Values estimated by a neural network (not calculations):

crystal, symmetry, system, theory, result
SnGe2F6, "C2/c, No. 15", -, ML-r2SCAN+rVV10, mean electron mass 1.20 m_e
ZrSiSe/InSe monolayer, -, -, ML-r2SCAN+rVV10, unrelaxed work of separation 0.28 J/m²
CaCoN3, "C2/m, No. 12", -, ML-HSE06 hybrid DFT, electronic permittivity 6.07
Nd3TaMnCu4, R-3m, (0001) surface, ML-r2SCAN meta-GGA, surface energy 1.08 J/m2